Surrogate-model predictions for real and hypothetical materials (not simulated directly).

Task: estimate the ML-r²SCAN result for PaFeBi (F-43m).
Answer: predicted band gap 0.00 eV